Machine-learning estimates, not calculations

We ran ML-estimated r²SCAN+rVV10 on I41/amd Sn(110) on P4/mmm TiAl(101) and found that its work of separation is 2.07 J/m². When the Ti4O5(101)/Zr2InN(0001) interface is calculated with ML-estimated r²SCAN+rVV10, the work of separation is 3.11 J/m². When the V3Sn(100)/TaB2(10-12) interface is calculated with ML-estimated r²SCAN+rVV10, the work of separation is 4.06 J/m². When the Ta4N5(001)/NbAs(001) interface is calculated with ML-estimated r²SCAN+rVV10, the work of separation is 3.99 J/m². When F-43m ZnSe(111)A on F-43m GaAs(111)A is calculated with ML-estimated r²SCAN+rVV10, the work of separation is 0.87 J/m². When the hexagonal BN(0001)/SrMg2Bi2(0001) interface is calculated with ML-estimated r²SCAN+rVV10, the work of separation is 0.37 J/m². We ran ML-estimated r²SCAN+rVV10 on the Mo3Te4(01-12)/InP(110) interface (remark: this method failed a lab check: work of separation) and found that its work of separation is 0.52 J/m². We ran ML-estimated r²SCAN+rVV10 on the WSi2(101) (molybdenum disilicide type)/Cr(110) interface (remark: this method has passed no lab check, and failed one on pairs that react) and found that its work of separation is 4.06 J/m². We ran ML-estimated r²SCAN+rVV10 on the MoSi2(101)/Ti5Si3(10-11) interface and found that its work of separation is 3.72 J/m². We ran ML-estimated r²SCAN+rVV10 on Fm-3m NaF(100) on R-3m SmSI(0001) and found that its work of separation is 0.19 J/m². We ran ML-estimated r²SCAN+rVV10 on Fm-3m LaMg3(110) on P63/mmc Mo2GaC(10-10) and found that its work of separation is 2.31 J/m². We ran ML-estimated r²SCAN+rVV10 on Pm-3n V3Sb(110) on Pnnm FeP2(010) (remark: this method failed a lab check: work of separation) and found that its work of separation is 5.11 J/m². When the Y2Si2O7(110) (thortveitite type)/Pd(111) interface is calculated with ML-estimated r²SCAN+rVV10 (remark: this method failed a lab check: a work of adhesion's change between two substrates), the work of separation is 1.1 J/m². When the HfRu(111)/Pt(111) interface is calculated with ML-estimated r²SCAN+rVV10, the work of separation is 4.64 J/m². We ran ML-estimated r²SCAN+rVV10 on Co(0001) on Ti-ended Ti2AlN(0001) (211 MAX structure) (remark: this method has passed no lab check, and failed one on pairs that react) and found that its work of separation is 5.26 J/m². We ran ML-estimated r²SCAN+rVV10 on the Cr3Si(111)/DyH2(111) interface and found that its work of separation is 3.07 J/m². When the Sb2S3(100)/LaN(100) interface is calculated with ML-estimated r²SCAN+rVV10, the work of separation is 0.67 J/m². When the Hf-terminated HfB2(0001) (aluminium diboride type)/Ba(110) interface is calculated with ML-estimated r²SCAN+rVV10 (remark: this method has passed no lab check, and failed one on pairs that react), the work of separation is 1.8 J/m². When the Co2Si(001)/trigonal SiO2(10-10) interface is calculated with ML-estimated r²SCAN+rVV10 (remark: this method failed a lab check: work of separation), the work of separation is 2.25 J/m². When the NdRhO3(001)/LaRhO3(001) interface is calculated with ML-estimated r²SCAN+rVV10, the work of separation is 3.3 J/m². When Im-3m Nb(110) on I4/mcm Ta5Si3(110) is calculated with ML-estimated r²SCAN+rVV10, the work of separation is 4.41 J/m². We ran ML-estimated r²SCAN+rVV10 on the RuAl(100)/HfSi2(010) interface and found that its work of separation is 6.3 J/m². We ran ML-estimated r²SCAN+rVV10 on the Nb(110)/CuGaTe2(110) interface (remark: this method failed a lab check: work of separation) and found that its work of separation is 2.31 J/m². When the ZrAl3(001)/Ta(111) interface is calculated with ML-estimated r²SCAN+rVV10, the work of separation is 3.67 J/m².